Q: What does ML-r²SCAN give for amorphous S67Y27Al6 oxide (remark: a learned potential made the glass)?
A: The energy of formation per atom is -2.6 eV per atom.

Task: estimate the ML-r²SCAN result for non-crystalline 30.5Al₂O₃·25.8La₂O₃·43.8SiO₂ (remark: a learned potential made the glass).
Answer: energy of formation per atom -3.3 eV per atom

Task: estimate the ML-r2SCAN+D3 result for amorphous Ge25S56Te19 (remark: a learned potential made the glass).
Answer: energy of formation per atom -0.2 eV per atom

Task: estimate the ML-r²SCAN result for amorphous Al43As33Ta24 oxide (remark: a learned potential made the glass).
Answer: energy of formation per atom -2.7 eV per atom

Q: What does ML-r2SCAN+D3 give for amorphous Si24Sb7Se39S30 (remark: a learned potential made the glass)?
A: The energy of formation per atom is -0.4 eV per atom.

Q: What does ML-r2SCAN+D3 give for amorphous Ge19Se69Te12 (remark: a learned potential made the glass)?
A: The energy of formation per atom is -0.1 eV per atom.

Q: What does ML-r²SCAN give for non-crystalline 55Al₂O₃·38.8SiO₂·6.2TiO₂ (remark: a learned potential made the glass)?
A: The energy of formation per atom is -3.1 eV per atom.

Q: What does ML-r²SCAN give for amorphous Al45Y28As27 oxide (remark: a learned potential made the glass)?
A: The energy of formation per atom is -3.0 eV per atom.

Task: estimate the ML-r²SCAN result for non-crystalline 55.2SrO·29.9SiO₂·14.9Sc₂O₃ (remark: a learned potential made the glass).
Answer: energy of formation per atom -3.3 eV per atom

Q: What does ML-r²SCAN give for non-crystalline 41.9Al₂O₃·45SiO₂·13.2La₂O₃ (remark: a learned potential made the glass)?
A: The energy of formation per atom is -3.2 eV per atom.

Q: What does ML-r2SCAN+D3 give for non-crystalline As₄₇Sb₄Te₂₂Se₂₇ (remark: a learned potential made the glass)?
A: The energy of formation per atom is 0.1 eV per atom.

Task: estimate the ML-r²SCAN result for non-crystalline Si₀.₅₉Al₀.₃₇Sc₀.₀₄O₀.₉₅₄N₀.₅₆ (remark: a learned potential made the glass).
Answer: energy of formation per atom -2.3 eV per atom

Task: estimate the ML-r2SCAN+D3 result for non-crystalline Ga₉Ge₉As₁₁Se₇₁ (remark: a learned potential made the glass).
Answer: energy of formation per atom -0.2 eV per atom

Q: What does ML-r2SCAN+D3 give for non-crystalline Si₉Te₉₁ (remark: a learned potential made the glass)?
A: The energy of formation per atom is 0.1 eV per atom.

Task: estimate the ML-r²SCAN result for amorphous Mg82Sc18 oxide (remark: a learned potential made the glass).
Answer: energy of formation per atom -2.9 eV per atom

Task: estimate the ML-r²SCAN result for non-crystalline Te₀.₆₉Sr₀.₃₁O₁.₄₀₃N₀.₁₉₁ (remark: a learned potential made the glass).
Answer: energy of formation per atom -1.8 eV per atom

Task: estimate the ML-r²SCAN result for non-crystalline La₀.₆₅Si₀.₃₅O₀.₉₄₅N₀.₄₈₇ (remark: a learned potential made the glass).
Answer: energy of formation per atom -2.7 eV per atom

Q: What does ML-r2SCAN+D3 give for non-crystalline Si₂₅Se₅₇S₁₈ (remark: a learned potential made the glass)?
A: The energy of formation per atom is -0.3 eV per atom.

Q: What does ML-r²SCAN give for non-crystalline 69.8La₂O₃·27.6SiO₂·2.6Y₂O₃ (remark: a learned potential made the glass)?
A: The energy of formation per atom is -3.5 eV per atom.

Task: estimate the ML-r²SCAN result for amorphous As81Al12Sc7 oxynitride with 9% N (remark: a learned potential made the glass).
Answer: energy of formation per atom -2.0 eV per atom

Q: What does ML-r2SCAN+D3 give for amorphous As42Ga5Si53 (remark: a learned potential made the glass)?
A: The energy of formation per atom is -0.3 eV per atom.

Task: estimate the ML-r2SCAN+D3 result for non-crystalline Si₆As₁₄S₈₀ (remark: a learned potential made the glass).
Answer: energy of formation per atom -0.1 eV per atom

Task: estimate the ML-r2SCAN+D3 result for non-crystalline Sb₃₂Te₆₈ (remark: a learned potential made the glass).
Answer: energy of formation per atom 0.0 eV per atom

Task: estimate the ML-r2SCAN+D3 result for non-crystalline Si₁₁As₄₀Se₄₉ (remark: a learned potential made the glass).
Answer: energy of formation per atom -0.1 eV per atom